These calculated values have been blurred a little, so none is exact.

Checked the approximate DFT (r2SCAN) site-energy difference ΔE (In$_{0.25}$Ga$_{0.75}$As interior − GaAs interior) for substitutional Se on the As site at the In$_{0.25}$Ga$_{0.75}$As/GaAs(001) interface (1.56 × 10¹⁴ atoms per square centimeter) and got -0.3 eV.
The predicted binding energy (energy cost of separating the pair) for Be$_{Al}$ (q = -1) + Be$_{Al}$ (q = 0) -> (Be$_{Al}$-Be$_{Al}$) (q = -1) for a Be$_{Al}$-Be$_{Al}$ pair in wurtzite aluminum nitride (P6$_3$mc, #186), using approximate DFT (r2SCAN), is 0.24 eV.
As for diffusion of interstitial Mn in polar orthorhombic hafnium oxide (+3 charge state, unpaired electrons: 4) (remark: r2SCAN's barrier changed by +0.44 eV from the smaller supercell to the larger, so it may not be converged in the cell's size), the three-dimensional diffusion barrier (upper limit) with approximate DFT (r2SCAN) comes out at 3.06 eV.
If you need the migration energy along [0 0 1] for Ti-vacancy-assisted migration of Ti-site Ge in rutile titanium dioxide (-4 charge state), approximate hybrid DFT (HSE06) gives about 1.5 eV.
If you need the barrier height for electrons going from PtSe$_2$ to MoSTe for MoSTe/platinum diselenide bilayer, approximate r2SCAN+rVV10 with HSE06 band edges gives 0.53 eV.
Within approximate r2SCAN+rVV10 with HSE06 band edges, the barrier height for holes going from GeI$_2$ to MoSi$_2$N$_4$ for MoSi2N4 on GeI2 (remark: this method failed a lab check: barrier for holes) comes to about -0.07 eV.
Our approximate DFT (r2SCAN) estimate of the shift in band alignment of Si$_{0.5}$Ge$_{0.5}$ with respect to germanium for Sn in place of Ge or Si at the interface of Si0.5Ge0.5 on Ge(001) (1.55×10¹⁴ per cm²) (remark: the alloy is an ordered stand-in) is about 0.0 eV.
[approximate hybrid DFT (HSE06)] The binding energy (energy cost of separating the pair) for Va$_{O}$ (q = +1) + Va$_{O}$ (q = +1) -> (Va$_{O}$-Va$_{O}$) (q = +2) for a vacancy of O next to a vacancy of O in α-Al2O3 (R-3c) is 0.37 eV.
For Ti-vacancy-assisted migration of Ti-site Ni in rock-salt titanium carbide (remark: The search reached its limit of time before it had tried every likely hop, so a lower path is likelier than usual; The C atoms round a vacancy of Ti can bond to each other in many ways, of which a search meets only some), the approximate DFT (r2SCAN) highest transition state energy for dopant hopping is 5.37 eV.
With exchange and correlation described by approximate hybrid DFT (HSE06), the highest transition state energy for dopant hopping for Cu migration by the vacancy mechanism in ZnTe (F-43m, zinc-blende, on Zn's site, paired with a vacancy of Zn, charge -3) (remark: The guest and the vacancy have formal charges of one sign, so they may repel, and be kept together only by the definition) is about 1.05 eV.
Within the approximate hybrid DFT (HSE06) approximation, the binding energy (energy cost of separating the pair) for neutral pair from neutral constituents for Ti on Hf's site next to a vacancy of Hf in monoclinic HfO2 (P21/c) (remark: the host may rearrange around Ti_Hf–v_Hf(0); Ti_Hf–v_Hf can rearrange into a lower defect; the host may rearrange around v_Hf(0)) takes the value about -0.12 eV.
